Estimates, from a fitted model

# ML-estimated bandgap [electron volts]; ML-estimated Debye temperature [K]; ML-estimated high-frequency dielectric constant; ML-estimated highest phonon frequency [cm-1]
CsGd0.97Yb0.03BaTe3: 2.34, 140, 5.8, 150
Al0.18Ga0.82Te2Cu: 1.40, 230, 9.3, 290
Zr3Ni2.97Te0.03Sb4: 0.21, 340, 29.8, 270
Al0.03Ga0.97As: 1.46, 340, 10.8, 320
Rb4Sn(PbI4)3: 1.53, 110, 5.6, 120
TmEuCuS2.1Se0.9: 1.83, 250, 6.8, 280
SmZn3N3: 1.59, 460, 7.5, 600
Cs3Cd2In3S8: 3.04, 180, 4.29, 350